{"formula": "AgCuCdSiSe₄", "sg": "I4̄", "case": "iodine dopant on a selenium site", "xc": "ML-r2SCAN with HSE06 band edges", "remark": "further charges may be stable", "charge-state transition level (+/0) referenced to the VBM [eV]": 1.3}
{"formula": "Cu₂In₂Te₃S", "sg": "C2", "case": "magnesium dopant on a copper site", "xc": "ML-r2SCAN+rVV10 with HSE06 band edges", "remark": "further charges may be stable", "charge-state transition level (+/0) referenced to the VBM [eV]": 1.0}